## K₂UO₄ in I4/mmm, O vacancy hopping, ion charge: -2, path: the easiest
ML-HSE06 on a learned potential's paths results
diffusion barrier: 0.6 eV

## Nd2NiSb4 in P-4m2, Ni and Sb on each other's sites, charge: 0
ML-r²SCAN+rVV10 results
E_f (close antisite pair): 2.7 eV

## Fm-3m Pt(111) on R-3c LaAlO3(10-14)
ML-r²SCAN+rVV10 results
remark: this method failed a lab check
W_sep: 1.4 J/m2

## ScAu on α-Ga2O3(0001)
ML-r²SCAN with HSE06 band edges results
remark: this method failed a lab check
barrier height Φ_Bn: 0.0 eV

## Ba₄Ce₂O₇ in Cmce
ML-HSE results
high-frequency dielectric constant: 4.1

## glassy Ge₁₈Si₂₁Ga₁₃S₄₈
ML-HSE results
remark: a learned potential made the glass
estimated bandgap energy with band tails omitted: 2.2 eV

## (0 0 1) KLi₂(SH)₃ surface in P2₁/m
ML-r²SCAN+rVV10 results
VBM depth below vacuum: 5.0 eV

## Y₄AgGeZn₂ in P6̄m2
ML-r²SCAN results
Drude plasma energy ħΩ_p: 2.7 eV

## Mg4PdAg2 in R-3m
ML-r²SCAN results
Drude plasma energy ħΩ_p: 6.3 eV

## AgScSnS₃ in Pnma
ML-r²SCAN results
effective mass (holes): 0.9 m_0

## Sm₂GaN₃ in C2/c, point defect Ga_N
ML-DD-RSH-CAM results
remark: further charges may be stable; 4f levels left out
(0/-) acceptor level above the valence band: 2.0 eV

## NaLiSiB₃ in P3̄m1
ML-HSE results
estimated E_g: 2.1 eV

## LiSnSeS in Cm
ML-r²SCAN+rVV10 results
effective mass (holes): 0.7 m_0

## HgGa₂Se₃ in Pmma
ML-r²SCAN results
ε_elec from r2SCAN: 7.6

## Ba₀.₅Ca₀.₅Hf₀.₂₅Sn₀.₇₅O₃/CaSnO₃ heterojunction (substrate: LaInO₃(001))
an ML model of a dielectric-dependent hybrid + spin-orbit coupling results
remark: this method failed a lab check
valence band offset E_v(first layer) − E_v(second layer): 0.0 eV

## Nd₄InNi₂Te₅ in Cm
ML-r²SCAN results
bulk modulus: 58 GPa

## glassy 69.7TiO₂–27.7SrO–2.6Ta₂O₅ (mol%)
ML-r²SCAN+rVV10 results
remark: a learned potential made the glass
formation energy relative to the pure elements: -3.4 eV atom⁻¹

## (0 0 1) Ba₃BiSb₄ surface in Immm
ML-r²SCAN+rVV10 results
work function φ: 2.2 eV

## MgBAsO5 in P21/c, neutral O vacancy, O-rich
ML-r²SCAN results
E_form: 2.9 eV

## RuAl(110)/orthorhombic perovskite-type NaTaO₃(010)
ML-r²SCAN+rVV10 with HSE06 band edges results
barrier height Φ_Bn: 0.4 eV

## BaNi₃V₂O₈(OH)₂ in R3̄m
ML-r²SCAN+U results
remark: without LO-TO splitting
highest-frequency Γ mode without LO–TO splitting: 3224 cm^-1

## Zr₂IrPt in Pmc2₁
ML-r²SCAN results
shear modulus: 47 GPa

## CoGa₃ deposited on N-terminated diamond(100)
ML-r²SCAN with HSE06 band edges results
remark: this method failed a lab check
barrier height Φ_Bn: 3.3 eV

## glassy Si₀.₆₂Sr₀.₃₈O₀.₆₁₇N₀.₆₆₉
ML-r²SCAN with HSE06's shift results
remark: a learned potential made the glass; this method failed a lab check
estimated Tauc-plot optical bandgap: 4.4 eV